Estimated by a model fitted to DFT

| Compound | Theory | Remark | Ideal work of separation [J/m²] |
|---|---|---|---|
| ZrO2-terminated BaZrO3 (001) with a Sr (001) overlayer | ML-predicted r²SCAN+rVV10 | this method failed a lab check: a work of adhesion's change between two substrates | 1.4 |
| Pm-3m Cu3Au(100) on Fm-3m Ca(100) | ML-predicted r²SCAN+rVV10 | - | 2.2 |